Rh(001) in contact with BaO(110) | ML-r2SCAN+rVV10 with HSE06 band edges | electron injection barrier: 1.01 eV
K(110) on LiTaO3(10−10) (lithium niobate structure) | ML-r2SCAN+rVV10 with HSE06 band edges | electron injection barrier: 0.27 eV